Estimated by a model fitted to DFT

ML-r2SCAN+rVV10 gives the Sn(100)/Ti5Si3(10−10) (Mn5Si3 type) interface (remark: this method has passed no lab check, and failed one on pairs that react) a work of separation (WoS) of 1.97 J m⁻².

ML-r2SCAN+rVV10 gives the orthorhombic Mo2C(010)/orthorhombic SrSn(010) interface a work of interfacial separation of 2.09 J m⁻².

ML-r2SCAN+rVV10 predicts that the body-centered cubic Na(100)/hexagonal YSi2(10-11) interface has a work of interfacial separation of 0.8 J m⁻².

ML-r2SCAN+rVV10 predicts that Fm-3m GeTe(110) on F-43m Li2AgSb(110) has a work of interfacial separation of 0.63 J m⁻².

ML-r2SCAN+rVV10 gives the hexagonal Ru(10-11)/trigonal Ta2C(0001) interface a work of interfacial separation of 6.18 J m⁻².

ML-r2SCAN+rVV10 gives P6/mmm TiB2(0001) on I41/a BaAu2O4(110) (remark: this method failed a lab check: work of separation) a work of interfacial separation of 6.13 J m⁻².

ML-r2SCAN+rVV10 gives the rhombohedral Ni3Se2(10-11)/tetragonal SrNb4O6(001) interface a work of interfacial separation of 1.35 J m⁻².

ML-r2SCAN+rVV10 gives I41/amd Sn(100) on Fm-3m LiF(100) (remark: this method failed a lab check: work of separation) a work of interfacial separation of 0.28 J m⁻².

ML-r2SCAN+rVV10 predicts that P63/mmc MnBi(10-10) on Fm-3m Co(111) has a work of interfacial separation of 2.45 J m⁻².

ML-r2SCAN+rVV10 predicts that the rhombohedral Sb(0001)/cubic FeNi3(111) interface has a work of interfacial separation of 1.78 J m⁻².

ML-r2SCAN+rVV10 gives the tetragonal CuAl2(110)/tetragonal Ta2Si(112) interface a work of interfacial separation of 4.2 J m⁻².

ML-r2SCAN+rVV10 predicts that the hexagonal VP(10-10)/cubic TmMg(110) interface has a work of interfacial separation of 2.76 J m⁻².

ML-r2SCAN+rVV10 predicts that the rhombohedral Bi3Se4(0001)/cubic LiBr(110) interface (remark: this method failed a lab check: work of separation) has a work of interfacial separation of 0.21 J m⁻².

ML-r2SCAN+rVV10 predicts that the tetragonal WB(001)/rutile-type RuO2(110) interface has a work of interfacial separation of 2.6 J m⁻².

ML-r2SCAN+rVV10 predicts that Cmcm ScGe(111) on I4/mmm In(001) has a work of interfacial separation of 1.26 J m⁻².

ML-r2SCAN+rVV10 predicts that the trigonal ThCu2P2(0001)/cubic InP(111)B interface has a work of interfacial separation of 1.25 J m⁻².